Estimated by a model fitted to DFT

ML-estimated hybrid DFT (HSE06) gives a La-on-Ti substitution next to an I-on-O substitution in rutile titanium(IV) oxide [P4_2/mnm] a pairing energy (positive means attraction) for (I_O–La_Ti)⁴⁺ from I_O³⁺ + La_Ti⁺ of 0.56 eV.
ML-predicted hybrid DFT (HSE06) predicts that Nb on Zr's site next to Ta on Si's site in ZrSiO4 [I41/amd] has a pairing energy (positive means attraction) for (Nb_Zr–Ta_Si)²⁺ from Nb_Zr⁺ + Ta_Si⁺ of -0.09 eV.